Estimated by a model fitted to DFT

ML-estimated r²SCAN+rVV10 run on cubic SrTiO3 (100) covered by cubic Ar (100) finished: W_sep = 0.2 J/m2
ML-estimated r²SCAN+rVV10 run on rhombohedral Ni3S2 (01-12) covered by α-W (110) finished: W_sep = 3.8 J/m2
ML-estimated r²SCAN+rVV10 run on Pb (111) coating on valentinite-structured Sb2O3 (100) (remark: this method failed a lab check: a work of adhesion's change between two substrates) finished: W_sep = 0.2 J/m2
ML-estimated r²SCAN+rVV10 run on P63/mmc C(0001) on Pm-3m CsAu(110) (remark: this method failed a lab check: work of separation) finished: W_sep = 0.3 J/m2